These notes report only estimates from a machine-learned model of what the named methods would give, not calculations or measurements. Some random noise has been added.

We consider a layer of Co(0001) on a substrate of WO3(001) (monoclinic tungsten trioxide structure) with 3.7 atoms/nm² of F sandwiched between them (remark: this method failed a lab check: a work of adhesion's change between two substrates), for which the ML-predicted r2SCAN+rVV10 impurity-modified work of separation is 1.06 J/m².
In the case of Cu(111) in contact with Pd2Si(10-11) (Fe2P structure) across an interface containing Si at a coverage of 3/4 ML (remark: this method has passed no lab check, and failed one on pairs that react), the work of separation after relaxation from ML-predicted r2SCAN+rVV10 is 2.1 J/m2.
In the case of Hf-ended aluminium diboride-type HfB2(0001) covered first with 8.4e14 Zr atoms per square centimetre and then with Zr(0001) (remark: not checked against measurements), the separation energy per unit area (after relaxation, impurity kept on the side that minimizes the energy) from ML-predicted r2SCAN is 3.6 J/m².
When the In(101)/sinoite-type Si2N2O(010) boundary decorated with H at 0.56 monolayer coverage (remark: this method failed its lab check) is treated with ML-predicted r2SCAN+rVV10, the relaxed adhesion energy (work per area to split the interface, minimized over which surface keeps the impurity) is 0.4 J/m2.
The ML-predicted r2SCAN functional places the interfacial work of separation (both surfaces relaxed, impurity retained by the one that binds it more strongly) for the Cu(001)/rock salt-type TiC(110) junction incorporating an amount of S equivalent to 0.17 ML (remark: not checked against measurements) at 2.8 J/m².
The interfacial work of separation obtained with ML-predicted r2SCAN+rVV10 for a film of Sb(0001) on S-ended Ti2SC(0001) (211 MAX structure) with P impurities at 3.8e14 cm⁻² at the interface (remark: this method has passed no lab check, and failed one on pairs that react) is 0.35 J/m2.
Modelling Sb(0001)/fluorite-type CoSi2(111) with 6.4 Zr atoms per square nanometre between film and substrate (remark: not checked against measurements) with ML-predicted r2SCAN, one finds that the relaxed work of separation (impurity left on the energetically preferred surface) is 1.8 J/m2.
Entry for a film of Fe(110) on Pd-ended PdCoO2(0001) (delafossite structure) with a sheet density of 2.9e14 P atoms per cm² at the interface (remark: this method has passed no lab check, and failed one on pairs that react): ML-predicted r2SCAN+rVV10 relaxed film-substrate work of separation = 4.9 J/m2.
The entry for SnO2(110) (rutile structure) coated with Au(111), with 3.5 atoms of Mg per square nanometre at the boundary (remark: not checked against measurements) records the ML-predicted r2SCAN relaxed work of separation (cost per unit area of detaching the film, with the impurity on the more favourable face) as 1.1 J/m2.
System: Rh(001) bonded to SiO2(0001) (quartz structure) with F at 8.8 atoms per nm² in between (remark: this method failed a lab check: a work of adhesion's change between two substrates); functional: ML-predicted r2SCAN+rVV10; work of separation (relaxed, with the impurity staying on whichever surface gives the lower energy): 0.42 J/m2.
Within the ML-predicted r2SCAN+rVV10 approximation, the impurity-modified work of separation for the CuPd(110)/rutile-type IrO2(100) stack with an amount of H equivalent to 0.62 ML between the layers (remark: this method has passed no lab check, and failed one on pairs that react) takes the value about 1.6 J/m2.
Result for fluorite-type PbF2(111) coated with Pd(001), with B at a coverage of 0.92 ML at the boundary (remark: this method failed a lab check: a work of adhesion's change between two substrates), ML-predicted r2SCAN+rVV10 level, relaxed film-substrate work of separation: 0.5 J/m².
[ML-predicted r2SCAN+rVV10] The work of separation (relaxed separated slabs minus the joined interface, per unit area, with the impurity on its preferred side) for Ti(0001) on rock salt-type HfC(001) with 9.3 atoms/nm² of S between them (remark: this method has passed no lab check, and failed one on pairs that react) is 1.0 J/m².
Property: interfacial work of separation; system: Ni(111) deposited over Cl at 5.1 atoms per nm² on Y2O3(110) (bixbyite structure) (remark: not checked against measurements); ML-predicted r2SCAN value: 0.5 J/m2.
Based on ML-predicted r2SCAN, the interfacial work of separation (both surfaces relaxed, impurity retained by the one that binds it more strongly) for the Ta(110)/FeB-type TiB(101) junction incorporating H at a dose of 4.3e14 cm^-2 (remark: not checked against measurements) is estimated at 5.04 J/m².
The relaxed separation work (lower of the values for leaving the impurity on the film or on the substrate) that ML-predicted r2SCAN assigns to the W(110)/WO2(111) (tugarinovite structure) junction incorporating Mg at an areal density of 13.7 nm^-2 (remark: not checked against measurements) is about 1.6 J/m2.
Result for Mo(110) on β-gallia-type Ga2O3(100) with 0.80 ML of F trapped beneath the film (remark: not checked against measurements), ML-predicted r2SCAN level, relaxed adhesion energy (work per area to split the interface, minimized over which surface keeps the impurity): about 0.3 J/m².
